Learned estimates of DFT results (not calculations)

Crystal  Symmetry  Theory  Result
Hf2(VO4)2(SeO4)  Cc  ML-r2SCAN+SOC  conduction-band spin splitting 0.4 meV
Y7BiSe5  Cmcm  ML-r2SCAN+rVV10  reflectivity (650 nm) 56.1 %